Formula; Space group; Method; Eg (r2SCAN, no SOC) [eV]
Ag3SbSe2S2; C2; ML-r2SCAN; 0.52
PbBa2Se3; Immm; ML-r2SCAN; 2.25